Estimates, from a fitted model

# ML-estimated bandgap [eV]; ML-estimated bulk modulus B [GPa]; ML-estimated microhardness [gigapascals]; ML-estimated formation enthalpy per atom [eV/at.]; ML-estimated volume per atom V₀ [Å³]
Ca4Er6TeWO19: 3.68 141 7.2 -3.31 13.23
Ga0.55In1.45Se3: 2.01 35.3 2.61 -0.70 27.2
Ca2Os1.98Te0.02O7 (Imma, orthorhombic): 0.25 165 10.4 -2.02 12.19
Ca2Ag2As0.5P0.5N: 0.74 82 3.91 -0.70 18.26
BiCu2SiS4: 1.69 65 2.76 -0.51 20.1
O4H14.25Li4.75Cs19Hg7N4Se19: 1.79 17.9 1.04 -0.82 26.1
PbO1.9S0.1 (P42/mnm, tetragonal): 2.14 95 3.53 -1.10 15.13
CdSe0.18S0.82 (Cmc21, orthorhombic): 2.25 59 1.14 -0.77 25.5
RbBa0.95Sr0.05PO4: 7.15 54 2.61 -2.99 16.24
Co2Ir3O8: 1.03 212 10.5 -1.01 10.72
Mn3W0.8S0.2O6: 2.83 119 5.5 -2.08 12.18
Sb5Te7Cl: 0.46 34.8 0.64 -0.19 31.9
Ga0.6Al1.4Se3: 2.81 44.0 4.06 -1.06 24.6
Co0.97Se0.03O: 2.83 174 5.8 -1.27 9.75
In0.95Ga0.05Sb: 0.23 47.2 2.67 -0.15 33.9
CuAg5S8: 1.26 52 1.20 -0.11 20.0
CdTe0.6Se0.4: 1.38 46.6 0.74 -0.59 31.1
Ba3Sb2Se7: 1.42 31.4 1.44 -1.31 31.0
Zr0.09Zn0.91O: 3.40 138 5.6 -1.99 12.27
RbPd3SiSmSe7: 1.38 33.4 2.71 -0.89 24.9
BaCd1.94Zn0.06P2 (P-3m1, trigonal): 1.36 55 3.40 -0.73 25.2
Cs2SnBr2.9Cl3.1: 3.56 10.5 0.69 -1.64 33.3
La0.43Y0.57H3: 2.27 73 5.3 -0.62 10.31
RbLuTe2: 2.49 30.7 1.29 -1.52 35.7
Si26H16: 2.19 26.1 4.60 0.03 17.12
BiOBr0.9I0.1: 2.29 41.8 1.29 -1.16 21.3
Nd0.5Gd1.5O3: 5.16 136 7.2 -3.77 15.39
Yb0.94Tb0.06MnO3: 1.41 174 12.9 -2.89 11.41
SrMnSiO5: 2.14 123 8.3 -2.82 11.87
KSbTiO5: 3.21 93 5.7 -2.42 14.38
Co5Ga6N6: 0.86 185 11.2 -0.40 11.03
Mg3V2(SeO4)4: 2.90 51 4.67 -1.87 12.79